| crystal | space group | functional | vibrational free energy at 600 K [meV/atom] |
|---|---|---|---|
| orthorhombic ordered Sc₀.₂Ga₀.₈N | Cmc2₁ | ML-r2SCAN | -22 |
| cubic ZnPr₂O₄ | Fd3̄m | ML-r2SCAN | -95 |